# Approximate values from a learned model for real and hypothetical materials

ML-DFT (r2SCAN) predicts that SrCaLaMg2ZnPt4 (I4/mmm) has a cohesive energy with spin-orbit coupling of 4.2 eV/atom.